Estimated by a model fitted to DFT

At the estimated r²SCAN+rVV10 level, CuZn(110) on Na2O(110) (antifluorite structure) (remark: this method failed a lab check: a work of adhesion's change between two substrates) shows a separation work of 1.38 J/m^2.
According to estimated r²SCAN+rVV10, cubic PdCu<sub>3</sub>(110)/monoclinic HfS<sub>3</sub>(001) (remark: this method failed a lab check: work of separation) has an ideal work of separation (W<sub>sep</sub>) of 1.41 J/m^2.
According to estimated r²SCAN+rVV10, cubic LuPd(100)/cubic Cs<sub>2</sub>PbCl<sub>6</sub>(100) (remark: this method failed a lab check: work of separation) has an ideal work of separation (W<sub>sep</sub>) of 1.68 J/m^2.
At the estimated r²SCAN+rVV10 level, P42/mnm MnF2(100) on Pmmm KAuO2(010) shows an ideal work of separation (W<sub>sep</sub>) of 0.25 J/m^2.
At the estimated r²SCAN+rVV10 level, P63/mmc Hf(10-11) on P4/nmm BiOI(001) (remark: this method failed a lab check: work of separation) shows an ideal work of separation (W<sub>sep</sub>) of 0.87 J/m^2.
According to estimated r²SCAN+rVV10, β-Co(111)/tetragonal TiH<sub>2</sub>(101) has an ideal work of separation (W<sub>sep</sub>) of 3.46 J/m^2.
At the estimated r²SCAN+rVV10 level, body-centered cubic K(110)/pyrite-type PdAs<sub>2</sub>(110) shows an ideal work of separation (W<sub>sep</sub>) of 1.22 J/m^2.
According to estimated r²SCAN+rVV10, SnSe(100) [Pnma]/trigonal MgO<sub>2</sub>H<sub>2</sub>(0001) has an ideal work of separation (W<sub>sep</sub>) of 0.26 J/m^2.
According to estimated r²SCAN+rVV10, orthorhombic ScAlO<sub>3</sub>(110)/orthorhombic Si<sub>2</sub>N<sub>2</sub>O(010) has an ideal work of separation (W<sub>sep</sub>) of 2.89 J/m^2.
According to estimated r²SCAN+rVV10, Pm-3m Ti3InN(100) on I4/m Nb4N5(100) has an ideal work of separation (W<sub>sep</sub>) of 3.67 J/m^2.
According to estimated r²SCAN+rVV10, tetragonal BaMoO<sub>4</sub>(001)/tetragonal Cu<sub>2</sub>HgGeS<sub>4</sub>(001) has an ideal work of separation (W<sub>sep</sub>) of 0.55 J/m^2.
According to estimated r²SCAN+rVV10, MgCu2-type YPt<sub>2</sub>(110)/MAX-phase Ti<sub>2</sub>GaN(0001) has an ideal work of separation (W<sub>sep</sub>) of 4.58 J/m^2.
According to estimated r²SCAN+rVV10, orthorhombic Cu<sub>3</sub>Sn(021)/body-centered cubic W(100) has an ideal work of separation (W<sub>sep</sub>) of 3.8 J/m^2.
According to estimated r²SCAN+rVV10, P21/m MoTe2(001) on P63/mmc MnSb(10-11) has an ideal work of separation (W<sub>sep</sub>) of 0.74 J/m^2.
At the estimated r²SCAN+rVV10 level, I4/mcm Mo5Ge3(110) on Im-3m Nb(110) shows an ideal work of separation (W<sub>sep</sub>) of 4.22 J/m^2.
According to estimated r²SCAN+rVV10, I4/mmm Gd2BiO2(103) on Fm-3m TiN(100) has an ideal work of separation (W<sub>sep</sub>) of 1.26 J/m^2.
According to estimated r²SCAN+rVV10, ReO3-type UO<sub>3</sub>(100)/tetragonal ZnGa<sub>2</sub>Te<sub>4</sub>(100) has an ideal work of separation (W<sub>sep</sub>) of 0.45 J/m^2.
According to estimated r²SCAN+rVV10, K(110) deposited on TiO<sub>2</sub>(001) (brookite type) (remark: this method failed a lab check: a work of adhesion's change between two substrates) has a separation work of 1.01 J/m^2.
According to estimated r²SCAN+rVV10, hexagonal Ti(0001)/cubic TiNiSn(110) (remark: this method failed a lab check: work of separation) has an ideal work of separation (W<sub>sep</sub>) of 3.92 J/m^2.
According to estimated r²SCAN+rVV10, Pt(001) deposited on thortveitite-structured Sc<sub>2</sub>Si<sub>2</sub>O<sub>7</sub>(110) (remark: this method failed a lab check: a work of adhesion's change between two substrates) has a separation work of 0.95 J/m^2.
According to estimated r²SCAN+rVV10, Fm-3m ThO2(111) on Pnma BaCu2S2(101) has an ideal work of separation (W<sub>sep</sub>) of 0.6 J/m^2.
According to estimated r²SCAN+rVV10, B1 CdO(100)/cubic PbTe(100) has an ideal work of separation (W<sub>sep</sub>) of 0.72 J/m^2.
At the estimated r²SCAN+rVV10 level, tetragonal TaP(101)/rock-salt NbN(100) shows an ideal work of separation (W<sub>sep</sub>) of 2.44 J/m^2.
According to estimated r²SCAN+rVV10, cubic HoTl(110)/rutile-type RuO<sub>2</sub>(110) has an ideal work of separation (W<sub>sep</sub>) of 3.99 J/m^2.
According to estimated r²SCAN+rVV10, tetragonal Ta<sub>2</sub>B(001)/cubic BaMoO<sub>3</sub>(100) has an ideal work of separation (W<sub>sep</sub>) of 4.61 J/m^2.
At the estimated r²SCAN+rVV10 level, Mg(0001) on MoN(10−11) (δ-MoN structure) (remark: this method has passed no lab check, and failed one on pairs that react) shows a separation work of 2.39 J/m^2.
According to estimated r²SCAN+rVV10, face-centered cubic Pd(111)/tetragonal CuBSe<sub>2</sub>(103) (remark: this method failed a lab check: work of separation) has an ideal work of separation (W<sub>sep</sub>) of 1.63 J/m^2.
At the estimated r²SCAN+rVV10 level, face-centered cubic Pd(110)/orthorhombic La<sub>4</sub>O<sub>4</sub>Se<sub>3</sub>(100) (remark: this method failed a lab check: work of separation) shows an ideal work of separation (W<sub>sep</sub>) of 1.38 J/m^2.
At the estimated r²SCAN+rVV10 level, cubic NaCl(100)/rhombohedral MoS<sub>2</sub>(0001) shows an ideal work of separation (W<sub>sep</sub>) of 0.24 J/m^2.
At the estimated r²SCAN+rVV10 level, cubic RbI(100)/rhombohedral LaAlO<sub>3</sub>(01-12) shows an ideal work of separation (W<sub>sep</sub>) of 0.75 J/m^2.
According to estimated r²SCAN+rVV10, Zr(0001) deposited on SiO<sub>2</sub>(110) (rutile type) (remark: this method failed a lab check: a work of adhesion's change between two substrates) has a separation work of 2.32 J/m^2.
According to estimated r²SCAN+rVV10, hexagonal WC(11-20)/rhombohedral SrZrN<sub>2</sub>(10-14) (remark: this method failed a lab check: work of separation) has an ideal work of separation (W<sub>sep</sub>) of 1.77 J/m^2.